Estimates for ideal, clean interfaces

When Zn(0001) on a ZnTiO3(0001) (ilmenite type) substrate is calculated with ML-predicted r²SCAN+rVV10 (remark: this method failed a lab check: a work of adhesion's change between two substrates), the work of interfacial separation per unit area is 0.97 J m⁻².
When B2 TbMg(100) grown on tetragonal InBi(001) is calculated with ML-predicted r²SCAN+rVV10, the interface separation energy is 2 J m⁻².
We ran ML-predicted r²SCAN+rVV10 on orthorhombic PdP2O6(010) grown on zinc-blende AlSb(110) and found that its interface separation energy is 0.89 J m⁻².
When P6222 NbSi2(0001) on Fd-3m MgCu2(111) is calculated with ML-predicted r²SCAN+rVV10, the interface separation energy is 4.17 J m⁻².